Machine-learning estimates, not calculations

With ML-predicted r2SCAN+rVV10, we obtain for P63/mmc Zr3Al3C5(0001) on Pm-3m RuAl(110) an ideal work of separation of 3.45 J/m2.